# ML estimates for possibly hypothetical materials (not calculations)

crystal	space group	method	surface formation energy [J/m2]
Nb₅Se₈(001) surface	Cmm2, #35	ML-r²SCAN	0.42